Values estimated by a neural network for possibly hypothetical materials (not simulated directly):

- Ni16Se7 (I-43m, No. 217), Ni–Se exchange defect, charge: 0: ML-r2SCAN meta-GGA formation energy of a close antisite pair 2.6 eV
- NH4EuCl3 (Pna21, No. 33): ML-r2SCAN+rVV10 predicted bandgap 1.1 eV
- Na2ZnSiTe4 (C2/m): ML-HSE06+D3 predicted bandgap 1.5 eV
- amorphous iron-cobalt-hafnium alloy (77 at.% Fe, 15 at.% Co and 8 at.% Hf): ML-r2SCAN meta-GGA (remark: a learned potential made the glass; the modulus is about 15% above a fully relaxed glass's) modulus of elasticity in tension 146 GPa
- Zn3Al (R-3m, No. 166): ML-r2SCAN meta-GGA bulk modulus B 85 GPa
- ordered Ga0.5In0.5P (R3m, No. 160), V_Ga defect, in the growth regime where the defect forms most readily: ML-r2SCAN with HSE06 band edges (remark: further charges may be stable) ΔHf (EF = E_VBM + Eg/2) 2.4 eV
- amorphous Ta78B22 oxide: ML-r2SCAN+rVV10 (remark: a learned potential made the glass) modulus of elasticity in tension 83 GPa
- C9H25IN3NaO (C2/m, No. 12): ML-r2SCAN+rVV10 hole effective mass 11 m0
- a-Te-Ge-Nb-O (cation ratio Te:Ge:Nb = 55:23:22): ML-r2SCAN with HSE06's shift (remark: a learned potential made the glass; this method failed a lab check) predicted band gap energy by the Tauc method 3.8 eV
- Al3Fe13Mo2W4O42 (Ia-3, No. 206): ML-r2SCAN meta-GGA bulk modulus B 176 GPa
- In0.3125Al0.3125Ga0.375As/InGaAs (12.5% In) heterojunction, (110) orientation, at the in-plane lattice constant of Hg0.1875Cd0.8125S: ML-HSE06 + spin-orbit coupling (remark: this method failed a lab check) electron barrier from In0.3125Al0.3125Ga0.375As into In0.125Ga0.875As -0.3 eV
- a-Al21.5Li8.2B8.2Mg7.8O49.9N4.3: ML-r2SCAN+rVV10 (remark: a learned potential made the glass) mass density 2.7 g/cm3
- SrCa7Mg5 (Imm2, No. 44): ML-r2SCAN meta-GGA bare plasma frequency ωpl 3.2 eV
- film of Ho on AlSb(110): ML-r2SCAN meta-GGA interface energy E_int -1.7 J/m2
- ZnAs (C2/c, No. 15): ML-r2SCAN meta-GGA G 36 GPa
- CoSn2 on c-BN(110): ML-r2SCAN with HSE06 band edges (remark: this method failed a lab check) electron injection barrier 2.5 eV
- ZrCl2 (P63/mmc): ML-r2SCAN meta-GGA predicted bandgap 1.1 eV
- ZrCoSi2 (Immm, No. 71), V_Co^{0} defect, at the Co-rich extreme: ML-r2SCAN meta-GGA energy of formation 2.0 eV
- KPd2Bi2 (C2/m, No. 12), V_Pd^{0} defect, at the Pd-rich extreme: ML-r2SCAN+rVV10 energy of formation 0.7 eV
- RaBe(CN2)2 (I-42d, No. 122): ML-r2SCANh εs 9
- PdGe(011)/NbO(100) stack: ML-r2SCAN+rVV10 (remark: this method failed a lab check) work of separation W_sep 2.9 J/m2
- In0.4375Ga0.5625As/In0.5Al0.5As0.5P0.5 on In0.875Ga0.125P(001): ML-HSE06 + spin-orbit coupling (remark: this method failed a lab check) hole barrier from In0.4375Ga0.5625As into In0.5Al0.5As0.5P0.5 0.5 eV
- Cu3Sn11O7 (P21): ML-r2SCAN meta-GGA G 21 GPa
- amorphous silicon-antimony-tellurium (44 at.% Si, 26 at.% Sb and 30 at.% Te): ML-r2SCAN+rVV10 (remark: a learned potential made the glass) formation energy E_f 0.1 eV atom⁻¹